Surrogate-model predictions

## Fm-3m AcH2(111) on P63/mmc LiO(10-10)
surrogate r²SCAN+rVV10 results
remark: this method failed a lab check: work of separation
ideal work of separation: 1.3 J/m2

## Nb₃Au(111)/CuMnAs(100)
surrogate r²SCAN+rVV10 results
ideal work of separation: 3.2 J/m2

## tin(100) in contact with vanadium nitride (110)
surrogate r²SCAN+rVV10 results
remark: this method has passed no lab check, and failed one on pairs that react
ideal work of separation: 1.7 J/m2

## Fm-3m Cu(100) on Pmn21 Cu2HgSiSe4(010)
surrogate r²SCAN+rVV10 results
remark: this method failed a lab check: work of separation
ideal work of separation: 1.3 J/m2

## sodium(110)/cubic lanthanum aluminate (110)
surrogate r²SCAN+rVV10 results
remark: this method failed a lab check: work of separation
ideal work of separation: 0.7 J/m2

## dinickel boride (101)/YCu₅(101̄0)
surrogate r²SCAN+rVV10 results
ideal work of separation: 3.6 J/m2

## Immm K2PtS2(001) on F-43m BN(100)
surrogate r²SCAN+rVV10 results
ideal work of separation: 0.9 J/m2

## calcium orthovanadate (112̄)/cadmium diphosphide (100)
surrogate r²SCAN+rVV10 results
ideal work of separation: 0.6 J/m2

## aluminum antimonide (111)A/cubic cadmium selenide (111)A
surrogate r²SCAN+rVV10 results
ideal work of separation: 1 J/m2

## cerium(111) in contact with strontium fluoride (111)
surrogate r²SCAN+rVV10 results
remark: this method failed a lab check: a work of adhesion's change between two substrates
ideal work of separation: 0.6 J/m2

## cobalt monoboride (001)/cuprous oxide (111)
surrogate r²SCAN+rVV10 results
remark: this method failed a lab check: work of separation
ideal work of separation: 2.9 J/m2

## lanthanum monoselenide (100)/SrIn₂P₂(0001)
surrogate r²SCAN+rVV10 results
remark: this method failed a lab check: work of separation
ideal work of separation: 1.4 J/m2